Surrogate-model predictions

- 3C-SiC (F-43m), single Co interstitial and Sr occupying one Si site on neighbouring sites: estimated HSE06 (remark: shallow levels aren't counted) +2/+1 level relative to the VBM 0.23 eV
- cubic Sc2O3 (Ia-3), Sr on Sc's site next to Ti on Sc's site: ML-predicted HSE06 stabilization energy of the pair in Sr_Sc(-1) + Ti_Sc(+1) → Sr_Sc–Ti_Sc(0) 0.49 eV
- zinc-blende SiGe, As atom occupying a Si site next to an I atom occupying a Ge site, an ordered alloy: ML-estimated HSE06 (remark: shallow levels aren't counted) +1/0 charge-state transition energy above the VBM 0.8 eV
- HfO2, As interstitial carrying total charge +1, polar orthorhombic: surrogate r2SCAN migration barrier 1.29 eV
- α-quartz SiO2, interstitial K atom with one C atom in an interstitial position as its nearest neighbour: estimated HSE06 fixed-charge binding energy for C_i(-1) + K_i(+1) → C_i–K_i(0) 2.11 eV
- bixbyite In2O3 (Ia-3), complex of the C-on-O substitution and Ca on the In sublattice at nearest-neighbour separation: ML-HSE06 binding energy (attraction positive) for C_O(+6) + Ca_In(-1) → C_O–Ca_In(+5) 3.18 eV
- rutile SnO2, interstitial Li directly beside the Ca-on-Sn substitution: ML-estimated HSE06 association energy for Ca_Sn(-1) + Li_i(+1) → Ca_Sn–Li_i(0) 0.87 eV
- CuAu-type InGaAs2, phosphorus at a gallium site beside aluminum replacing a gallium atom, an ordered alloy: surrogate HSE06 complex binding energy for total charge 0 0.08 eV
- C (Fd-3m), migration of interstitial Mo, diamond-cubic, charge +1: ML-predicted r2SCAN activation energy for migration 2.79 eV
- silicon, diffusing Cr interstitials in charge state 0: ML-predicted r2SCAN hopping barrier for long-range diffusion 0.95 eV
- hafnon (HfSiO4), Al at a site normally held by Hf and the Mg_Hf substitutional defect side by side: ML-predicted HSE06 (remark: shallow levels aren't counted) +1/0 level, VBM-referenced 0.26 eV
- bixbyite Y2O3, C_O-Na_i pair: ML-estimated HSE06 defect-pair binding energy for C_O(0) + Na_i(+1) → C_O–Na_i(+1) 0.36 eV
- GaSb, +1 state of Ti on interstitial sites, zinc-blende: estimated r2SCAN migration barrier 1.34 eV
- monoclinic ZrO2, C on Zr's site next to Li on Zr's site: ML-HSE06 (remark: shallow levels aren't counted) (+2/+1) level measured from the valence band maximum 0.58 eV
- sapphire (Al2O3), W substituting for Al directly beside interstitial O: ML-estimated HSE06 complex binding energy for total charge -4 -0.19 eV
- wurtzite ZnO, carbon replacing an oxygen atom next to a hydrogen interstitial: ML-predicted HSE06 reaction energy gain for C_O(0) + H_i(+1) → C_O–H_i(+1) 0.46 eV